Machine-learned estimates follow: all values approximate what the named method would give, and none is a calculation or measurement. Some random noise has been added.

With exchange and correlation described by surrogate hybrid DFT (HSE06), the binding energy (neutral defects, positive means attraction) for Bi on In's site next to vanadium on In's site in bixbyite In2O3 (Ia-3) is 0.77 eV.
For Zr_Ti–V_Ti in antiferrodistortive strontium titanium oxide, surrogate hybrid DFT (HSE06) gives the binding energy (positive if they attract) (between neutral defects) as -0.3 eV.
The surrogate hybrid DFT (HSE06) result for the Eb (neutral defects, positive = bound) of the F–Na complex (F_{Ge}–Na_{Ge}) in Ge is 3.0 eV.
Going by surrogate hybrid DFT (HSE06), the E_b (positive = bound) for neutral pair from neutral constituents for a defect pair of substitutional tungsten on the hafnium site and a palladium interstitial (W_Hf–Pd_i) in m-HfO2 should be about 3.9 eV.
At the surrogate DFT (r2SCAN) level, the relaxed work of adhesion for the Cd (0001)/RhSi (001) stack with magnesium at a dose of 2.7e14 cm^-2 between the layers (remark: not checked against measurements) is about 1.4 J/m^2.
The value we adopt for the surrogate hybrid DFT (HSE06) binding energy (energy cost of separating the pair) for neutral pair from neutral constituents of a nearest-neighbor V(O)–Sn(Mg) pair in B1 MgO is 2.7 eV.
Question: For a single molybdenum interstitial at the interface that Si (110) forms with Mg (remark: an idealized interface), what is the segregation energy (dopant energy at the best interface site minus that inside the semiconductor) in surrogate DFT (r2SCAN)? Answer: -1.5 eV.
